Rough figures, taken from calculations and perturbed at random

When the O vacancy in HfO2 [Pca21] is calculated with approximate HSE06, the energy of the -1/-2 transition above the valence band top is 5.96 eV.

We ran approximate HSE06 on the nearest-neighbour configuration of substitutional Sn on the Si site and one C atom in an interstitial position in diamond cubic Si [Fd-3m] and found that its neutral complex dissociation energy is 0.2 eV.